Machine-learning estimates, not calculations

formula, method, separation work [J/m^2]
L12 NbRh3(110) with a MoSi2-type TaNi2(110) overlayer, ML-r2SCAN+rVV10, 5.02
orthorhombic antiperovskite Sr3SiO(001) with a cubic NaCl(110) overlayer, ML-r2SCAN+rVV10, 0.56
I4/mcm CuAl2(110) on P6222 TaGe2(0001), ML-r2SCAN+rVV10, 2.85
rhombohedral NaLuS2(10-14) with a monoclinic Ga2Se3(010) overlayer, ML-r2SCAN+rVV10, 0.64